Learned estimates of DFT results for real and hypothetical materials (not calculations)

Crystal & Space group & System & Method & Remark & Result \\
\hline
LaZrGe$_2$ & P$\bar{3}$m1, No. 164 & - & ML-r2SCAN meta-GGA & - & incompressibility 89 GPa \\
Ti3Ru2Ga9 & Immm & neutral Ti vacancy, Ti-rich & ML-r2SCAN meta-GGA & - & formation energy E$_f$ 1.53 eV \\
Ti$_{0.9}$Mg$_{0.1}$O$_{1.9}$ in contact with 4H-SiC & - & - & ML-r2SCAN with hybrid band edges & a learned potential made the glass; this method failed a lab check & ΔE$_c$ (Ti$_{0.9}$Mg$_{0.1}$O$_{1.9}$ relative to 4H-SiC) -0.39 eV \\
Ag$_2$CuPdF$_6$ & P$\bar{1}$, No. 2 & - & ML-HSE06 hybrid DFT & - & estimated band-gap energy 3.11 eV \\
Sr2BaWO6 & P21/c & (10-1) surface, from the bulk band edges & ML-HSE06 hybrid DFT & - & E$_{vac}$ − E$_{VBM}$ 6.12 eV \\
Ba$_{10}$Li$_5$O$_{17}$ & P$\bar{1}$, No. 2 & - & ML-r2SCAN meta-GGA & - & shear modulus 28.1 GPa \\
LaYO$_3$/Ba$_{0.5}$Sr$_{0.5}$HfO$_3$ heterojunction grown on Ba$_{0.5}$Pb$_{0.5}$SnO$_3$(001) & - & - & an ML model of a dielectric-dependent hybrid+SOC & this method failed a lab check & E$_c$(Ba$_{0.5}$Sr$_{0.5}$HfO$_3$) - E$_c$(LaYO$_3$) -1.26 eV \\
AgMg(110) on Ti-ended Ti2SnC(0001) (211 MAX structure) & - & - & ML-r2SCAN+rVV10 & this method failed a lab check & work of separation 3.09 J/m2 \\
FePdPtZn & I$\bar{4}$m2, No. 119 & Pt and Zn on each other's sites, charge: 0 & ML-r2SCAN meta-GGA & - & antisite pair formation energy (nearby sites) 0.67 eV \\
amorphous Zr$_{0.58}$Si$_{0.35}$Y$_{0.07}$O$_{1.97}$ & - & - & ML-r2SCAN+rVV10 & a learned potential made the glass & energy of formation ΔE$_f$ -3.41 eV/atom \\
amorphous As$_{0.59}$Sb$_{0.26}$Te$_{0.15}$ & - & - & ML-r2SCAN with HSE06's shift & a learned potential made the glass; this method failed a lab check & estimated Tauc bandgap E$_g$ 0.44 eV \\
amorphous Ga33Te61Se6 & - & - & ML-r2SCAN+D3 & a learned potential made the glass & estimated electronic band gap ignoring tail states 1.17 eV \\